Values estimated by a neural network for known or invented materials (not simulated directly)

SnSe in Pnma / ML-G0W0 with spin-orbit coupling / predicted band gap: 1.06 eV
BiZn₃As₅ in P6₃/m / ML-HSE06 hybrid DFT / predicted band gap: 0.79 eV
Pb28H28CuN2O8 in P-1 / ML-HSE06 hybrid DFT / predicted band gap: 0.68 eV
FeKH₃ in P6₃/mmc / ML-HSE06 hybrid DFT / predicted band gap: 2.29 eV
Ca3Ir2O7 in Cmc21 / ML-HSE06 hybrid DFT / predicted band gap: 0.37 eV
AgZrS2 in R-3m / ML-HSE06 hybrid DFT / predicted band gap: 0.00 eV
K₃SbTe₄ in R3c / ML-G0W0 with spin-orbit coupling / predicted band gap: 1.69 eV
C9H14O6 in P21 / ML-GW (G0W0 from r²SCAN) / predicted band gap: 8.50 eV
InNb₆MnS₁₂ in P6̄2m / ML-HSE06 hybrid DFT / predicted band gap: 0.00 eV
Ca₂BaAs₂ in P3̄m1 / ML-G0W0 with spin-orbit coupling / predicted band gap: 2.43 eV
Tl2CaSe2 in Ibam / ML-HSE06 hybrid DFT / predicted band gap: 1.68 eV
MoTa₃Ba₃N₈ in R3̄m / ML-HSE06 hybrid DFT / predicted band gap: 0.00 eV
NaCaAlF6·H2O in P21/c / ML-HSE06 hybrid DFT / predicted band gap: 9.02 eV
CdBeGe₂P₄ in I4̄ / ML-HSE06 hybrid DFT / predicted band gap: 1.70 eV
Cs₂SiS₄ in C2 / ML-HSE06 hybrid DFT / predicted band gap: 3.71 eV
CsLi2TlTiO4 in P-1 / ML-HSE06 hybrid DFT / predicted band gap: 4.28 eV
W₆NbMnTe₁₆ in Amm2 / ML-HSE06 hybrid DFT / predicted band gap: 0.00 eV
MgCrTiS4 in Imma / ML-HSE06 hybrid DFT / predicted band gap: 1.34 eV
Ga₃Li₂Si₂As in Cc / ML-HSE06 hybrid DFT / predicted band gap: 1.15 eV
ZnCaEuN₂ in P3m1 / ML-HSE06 hybrid DFT / predicted band gap: 0.49 eV
C₁₆H₁₄N₂O₄ in P1̄ / ML-HSE06 hybrid DFT / predicted band gap: 3.33 eV
PuCl₄O₁₂ in I4/m / ML-HSE06 hybrid DFT / predicted band gap: 2.77 eV
Ce2YPaO8 in I-4m2 / ML-HSE06 hybrid DFT / predicted band gap: 3.49 eV
Mg2Ru3O8 in C2/m / ML-GW (G0W0 from r²SCAN) / predicted band gap: 1.14 eV